# Learned estimates of DFT results for known or invented materials

ML-r2SCAN+rVV10 with HSE06 band edges run on Sr-terminated orthorhombic perovskite-structured SrZrO3(101)/V(110) interface finished: n-type Schottky barrier height = 0.79 eV